Estimated by a model fitted to DFT

According to estimated HSE06 hybrid DFT, the Zn–Co complex (Zn_Ge–Co_i) in rutile germanium(IV) oxide in P4_2/mnm has a binding energy (positive if they attract) (Zn_Ge(-2) + Co_i(+1) → Zn_Ge–Co_i(-1)) of 1.36 eV. At the ML-estimated HSE06 hybrid DFT level, the Li–N complex (Li_Mo–N_i) in 2H-moly disulfide shows a binding energy (positive if they attract) (Li_Mo(-1) + N_i(+1) → Li_Mo–N_i(0)) of 1.93 eV.